Calculated results with some random noise added

At the approximate HSE06 level, a C–Be defect pair (C_As–Be_Ga) in CuAu-I ordered GaInAs₂ (ordered alloy) shows a pairing energy (Fermi energy at the conduction band edge, isolated defects minus complex) of -0.25 eV.